Machine-learning estimates, not calculations

The (Mg_C–Ni_C) defect complex in 4H-SiC was studied in ML-estimated HSE06, where its binding energy of the complex for (Mg_C–Ni_C)^2+ from Mg_C^+ + Ni_C^+ (energy cost of separating the pair) equals 1.76 eV. The (Fe_Zr–La_Zr) defect complex in m-ZrO2 was studied in surrogate HSE06, where its binding energy of the complex for neutral defects (energy cost of separating the pair) equals 0.93 eV. Within ML-estimated HSE06, interstitial K next to interstitial N in monoclinic HfO2 (P21/c) is found to have a binding energy of the complex for (K_i–N_i)^4+ from K_i^+ + N_i^3+ (energy cost of separating the pair) of -0.22 eV. Within surrogate HSE06, the (C_B–Fe_i) defect complex in h-BN (P6_3/mmc, #194) is found to have a binding energy of the complex for (C_B–Fe_i)^+ from C_B^+ + Fe_i^0 (energy cost of separating the pair) of 0.77 eV. Within ML-predicted HSE06, the (Ga_Al–Cu_i) defect complex in rhombohedral perovskite AlLaO3 is found to have a binding energy of the complex for (Ga_Al–Cu_i)^+ from Ga_Al^0 + Cu_i^+ (energy cost of separating the pair) of 0.11 eV. Interstitial In next to interstitial Ni in bixbyite In2O3 (Ia-3) was studied in estimated HSE06, where its binding energy of the complex for Fermi level at the host's own trapped hole's level (energy cost of separating the pair) equals -3.14 eV. The (As_Al–C_N) defect complex in wurtzite AlN (P6_3mc, #186) was studied in ML-predicted HSE06, where its binding energy of the complex for (As_Al–C_N)^+ from As_Al^2+ + C_N^- (energy cost of separating the pair) equals 2.54 eV. Within surrogate HSE06, Zn on B's site next to Zn on B's site in cubic BAs (F-43m) is found to have a binding energy of the complex for (Zn_B–Zn_B)^0 from Zn_B^- + Zn_B^+ (energy cost of separating the pair) of 0.54 eV. Within ML-HSE06, the (F_O–Cr_i) defect complex in alpha-quartz SiO2 (P3_221, #154) is found to have a binding energy of the complex for (F_O–Cr_i)^3+ from F_O^+ + Cr_i^2+ (energy cost of separating the pair) of -1.79 eV. The (Ca_Y–Cu_i) defect complex in cubic Y2O3 (Ia-3, #206) was studied in ML-HSE06, where its binding energy of the complex for neutral defects (energy cost of separating the pair) equals 4.86 eV. Within surrogate HSE06, Mg on Ga's site next to Te on O's site in InGaZnO4 (P2/m) (an ordered alloy) is found to have a binding energy of the complex for Fermi level in the middle of the gap (energy cost of separating the pair) of 0.52 eV. The (B_Ga–C_i) defect complex in wurtzite GaN was studied in ML-HSE06, where its binding energy of the complex for (B_Ga–C_i)^0 from B_Ga^0 + C_i^0 (energy cost of separating the pair) equals 1.73 eV. The (Cd_In–Li_i) defect complex in zinc-blende InP was studied in ML-predicted HSE06, where its binding energy of the complex for Fermi level at the conduction band minimum (energy cost of separating the pair) equals 0.43 eV. The (Cl_O–Zn_Hf) defect complex in tetragonal HfSiO4 (I4_1/amd, #141) was studied in ML-predicted HSE06, where its binding energy of the complex for (Cl_O–Zn_Hf)^3+ from Cl_O^2+ + Zn_Hf^+ (energy cost of separating the pair) equals 1.3 eV. Within ML-estimated HSE06, the (Pd_Si–Cl_i) defect complex in diamond cubic Si is found to have a binding energy of the complex for Fermi level at the valence band maximum (energy cost of separating the pair) of 0.57 eV. Within ML-predicted HSE06, substitutional vanadium next to the Li interstitial in cubic diamond (C) is found to have a binding energy of the complex for (vanadium_C–Li_i)^+ from vanadium_C^0 + Li_i^+ (energy cost of separating the pair) of 1.35 eV.